Machine-learning estimates, not calculations

* ferroelectric orthorhombic HfO$_2$, defect pair of chromium at an interstitial site and tungsten at the hafnium position: ML-predicted HSE06 E$_{bind}$ (W$_{\mathrm{Hf}}^{0}$ + Cr$_{\mathrm{i}}^{0}$ -> (W$_{\mathrm{Hf}}$-Cr$_{\mathrm{i}}$)$^{0}$, > 0 is attractive) 0.77 eV
* 4H-SiC [P63mc], S on Si's site next to interstitial F: surrogate HSE06 (remark: shallow levels aren't counted) charge-state transition level (+1/0) referenced to the VBM 2.35 eV